Machine-learning estimates for possibly hypothetical materials (not calculations):

With ML-DD-r2SCANH with spin-orbit coupling, we obtain for KRa8Al12RuO24 (Pm-3m) an estimated band-gap energy of 2.07 eV.
Calculations on Ag<sub>2</sub>GeHfO<sub>5</sub> (P2<sub>1</sub>2<sub>1</sub>2<sub>1</sub>, #19) with ML-HSE06 hybrid DFT yield an estimated band-gap energy of 2.64 eV.
Calculations on Ag<sub>2</sub>GeS<sub>2</sub>Te (Imm2, #44) with ML-G0W0 with spin-orbit coupling yield an estimated band-gap energy of 0.96 eV.
With ML-HSE06 hybrid DFT, we obtain for C<sub>4</sub>H<sub>2</sub>S<sub>3</sub>O<sub>4</sub>Rb (P2<sub>1</sub>/c, #14) an estimated band-gap energy of 2.67 eV.
With ML-DD-r2SCANH with spin-orbit coupling, we obtain for F<sub>6</sub>InLiRb<sub>2</sub> (Fm-3m, #225) an estimated band-gap energy of 11.18 eV.
Calculations on As<sub>10</sub>Ba<sub>3</sub>Cd<sub>2</sub>Si<sub>3</sub> (P1, #1) with ML-HSE06+D3 yield an estimated band-gap energy of 1.10 eV.
With ML-HSE06 hybrid DFT, we obtain for BrRbS (P-3m1, #164) an estimated band-gap energy of 3.18 eV.
With ML-HSE06 hybrid DFT, we obtain for ZnV2O2F8 (P-1) an estimated band-gap energy of 5.14 eV.
With ML-HSE06 hybrid DFT, we obtain for ClP<sub>5</sub>Sr<sub>8</sub> (I-4, #82) an estimated band-gap energy of 2.19 eV.
With ML-HSE06 hybrid DFT, we obtain for C<sub>10</sub>H<sub>12</sub>O<sub>4</sub>Br<sub>2</sub> (P-1, #2) an estimated band-gap energy of 4.02 eV.
With ML-HSE06 hybrid DFT, we obtain for B<sub>2</sub>CaGeO<sub>6</sub> (C2/c, #15) an estimated band-gap energy of 6.14 eV.
With ML-HSE06 hybrid DFT, we obtain for La<sub>2</sub>P<sub>4</sub>S<sub>13</sub> (C222<sub>1</sub>, #20) an estimated band-gap energy of 3.11 eV.